AgTiIn2 [P3m1]
functional: ML-DFT (r2SCAN)
compression modulus: 82 GPa

triclinic Cl2H12N8O10Se2Sr [P-1, No. 2]
functional: ML-r²SCAN+rVV10
compression modulus: 26 GPa

Sc3TiC3 [Pm-3m]
functional: ML-DFT (r2SCAN)
compression modulus: 160 GPa

tetragonal Hf3Nb9Ni2S15 [P4mm, No. 99]
functional: ML-DFT (r2SCAN)
compression modulus: 116 GPa

orthorhombic Pd2Pr3Sn3 [Cmcm, No. 63]
functional: ML-DFT (r2SCAN)
compression modulus: 78 GPa

trigonal Cr2CuP2S4 [P3m1, No. 156]
functional: ML-DFT (r2SCAN)
compression modulus: 53 GPa

monoclinic K2O10W3 [C2/c, No. 15]
functional: ML-DFT (r2SCAN)
compression modulus: 42 GPa

tetragonal BCo5Pd10 [I4, No. 79]
functional: ML-DFT (r2SCAN)
compression modulus: 178 GPa

hexagonal Nb3S4 [P63/m, No. 176]
functional: ML-DFT (r2SCAN)
compression modulus: 92 GPa

shandite-type Ni3S2Tl2
functional: ML-DFT (r2SCAN)
compression modulus: 66 GPa

orthorhombic Ge2K2PdS14Si5 [Immm, No. 71]
functional: ML-DFT (r2SCAN)
compression modulus: 14 GPa

orthorhombic Ag3Al4Si4Y3 [Cmme, No. 67]
functional: ML-DFT (r2SCAN)
compression modulus: 95 GPa